amorphous Ge26As15Se43Ga16 was studied in an ML model of a learned potential, where its dens. equals 4.69 g/cm3. Within an ML model of a learned potential, amorphous Si0.89Ta0.11O1.761N0.196 is found to have a dens. of 2.88 g/cm3.